{"formula": "Ac2Te3", "sg": "P21/m", "xc": "ML-r2SCAN+rVV10", "vibrational free energy (298 K) [meV/atom]": -75}
{"formula": "Rb2V6GeMo14O", "sg": "Cmmm", "xc": "ML-r2SCAN meta-GGA", "interband ε2 (3 eV)": 21.7}
{"formula": "Sn2InNaO6", "sg": "C2/c", "xc": "ML-DD-r2SCANH with spin-orbit coupling", "excess of the least direct gap over the band gap by DD-r2SCANH [eV]": 0.013}
{"formula": "Ru5Mg2GeSi2", "sg": "P4/mbm", "xc": "ML-r2SCAN meta-GGA", "states at Fermi level [per eV per atom]": 0.60}